Crystal	Space group	Case	Method	Remark	Ionisation energy [eV]
triclinic CsSe$_3$S$_3$	No. 1	(010) face, from the bulk band edges	ML-HSE06 hybrid DFT	-	5.19
rhombohedral NdNaS$_2$	No. 166	(0001) face, from the bulk band edges	ML-HSE06 hybrid DFT	4f levels left out	4.31